| formula | symmetry | case | method | ionization energy [eV] |
|---|---|---|---|---|
| Ti3Ga2Fe4Pb3O18 | P21 | (10-2) surface | ML-r²SCAN | 5.4 |
| triclinic Hg3O12STe3 | P-1 | (001) slab | ML-r²SCAN+rVV10 | 6.8 |